KBr(100)/AlAsO<sub>4</sub>(01-12) heterojunction | ML-r2SCAN+rVV10 with HSE06 band edges | valence offset (film less substrate): 1.6 eV
Au (gold) (space group Fm-3m), dilute-limit Si incorporation | ML-r2SCAN meta-GGA | heat of solution from its element: 1.0 eV
a-Si<sub>30.5</sub>Ta<sub>6.2</sub>O<sub>36.7</sub>N<sub>26.6</sub> | ML-r2SCAN+rVV10 (remark: a learned potential made the glass) | Young's modulus: 134 GPa
Cs3Na3Ti2O7 (space group P3m1) | ML-HSE06 hybrid DFT | estimated band gap: 5.2 eV
Mg<sub>3</sub>CdSe<sub>4</sub> (space group Pmn2<sub>1</sub>), evaluated at temperature T = 300 K | ML-r2SCAN meta-GGA | isotopically pure lattice thermal conductivity: 7 W/(m K)
Ag(110) contact to ML GaSe | ML-r2SCAN+rVV10 with HSE06 band edges (remark: this method failed a lab check) | electron barrier: 0.5 eV
SrHfN2 (space group R-3m), C on N's site | ML-r2SCAN with HSE06 band edges (remark: further charges may be stable) | transition level above valence band (+1/0): 0.3 eV
Hf<sub>6</sub>Al<sub>7</sub> (space group R-3m), (01-12) surface | ML-r2SCAN meta-GGA | surface energy: 2.0 J/m2